| compound | space group | system | functional | remark | result |
|---|---|---|---|---|---|
| Lu2Mg2O5 | Cmcm | - | ML-DFT-r2SCAN | - | E_form -3.37 eV per atom |
| NbOsIrCu | P4_2/mmc | - | ML-DFT-r2SCAN | - | G 124 GPa |
| Ta3Au/InP(100) Schottky contact | - | - | ML-r2SCAN with HSE06 band edges | this method failed a lab check | electron injection barrier 0.37 eV |
| (10-14) Fe5N8 surface | P6_3/mmc | - | ML-DFT-r2SCAN | - | specific surface energy 0.88 J/m² |
| Zr2Hf2C3 | C2/m | - | ML-DFT-r2SCAN | - | room-temperature resistivity 20.2 micro-ohm cm |
| cooperite (PtS) | - | Li interstitial defect (Li_i) | ML-DD-RSH-CAM | further charges may be stable | transition level ε(+/0) measured from the VBM 1.66 eV |
| SiGe (90.625% Ge)–Al0.125Ga0.875As0.4375P0.5625 heterointerface (substrate: GaAs(110)) | - | - | ML-HSE06 with spin–orbit coupling | this method failed a lab check | barrier height for holes going from Si0.09375Ge0.90625 to Al0.125Ga0.875As0.4375P0.5625 0.80 eV |
| (10-10) Ti2Be3V7ZnNi surface | P6_3/mmc | - | an ML model of the study of adsorption in HSE06 (starting from r2SCAN's structures) | - | oxygen adsorption energy calculated with the HSE06 hybrid functional -3.11 eV |
| Pd14AgBi | P4/mmm | - | ML-DFT-r2SCAN | - | G 39.7 GPa |
| Mg8Cd8Ag5Pt5 | Pmmm | neutral Ag vacancy (VAg), silver chemical potential at its upper limit | ML-DFT-r2SCAN | - | defect formation enthalpy ΔHf 0.43 eV |
| LaSn6Ru3CoTe6 | R-3 | - | ML-DFT-r2SCAN | - | r2SCAN-calculated ε_inf 23.2 |
| (0001) TlGeSbO6 surface | P-31c | - | ML-DFT-r2SCAN | - | specific surface energy 1.01 J/m² |